ML-r2SCAN gives a TiSb2 contact on GaN(000-1) an interface energy of 0.71 J m-2.

ML-r2SCAN gives a NiAl contact on Ga2AsSb(001) an interface energy of 1.24 J m-2.

ML-r2SCAN predicts that a TiCu contact on Si(111) has an interface energy of -0.38 J m-2.

ML-r2SCAN gives a V3Si contact on GaN(000-1) an interface energy of 0.95 J m-2.

ML-r2SCAN gives ZrPt3 on diamond(111) an interface energy of 3.90 J m-2.

ML-r2SCAN predicts that a TiNiGa contact on ZnTe(110) has an interface energy of 0.92 J m-2.

ML-r2SCAN predicts that a ZrTe3 contact on Si(111), with interfacial Ga has an interface energy of 0.47 J m-2.

ML-r2SCAN gives a TiRh3 contact on β-Ga2O3(100) an interface energy of 0.35 J m-2.

ML-r2SCAN gives Sc5Sn3 on CdZnTe2(110) an interface energy of -0.31 J m-2.

ML-r2SCAN predicts that NiGa on 6H-SiC(000-1) has an interface energy of 1.63 J m-2.

ML-r2SCAN gives a Ca2In contact on AlSb(001) an interface energy of -0.90 J m-2.

ML-r2SCAN predicts that a PdGe contact on Ga2AsP(001) has an interface energy of 0.91 J m-2.